Machine-learning estimates for real and hypothetical materials (not simulated directly)

With ML-r²SCAN, we obtain for V(O)[0] in La3TaO4 [Pm-3m] (in the oxygen-rich limit) a formation energy of 6.25 eV.